Properties predicted by machine learning

Calculations on the Zn(0001)–ScPO₄(100) interface with ML-r2SCAN+rVV10 with HSE06 band edges yield a ΦBn of 1.70 eV.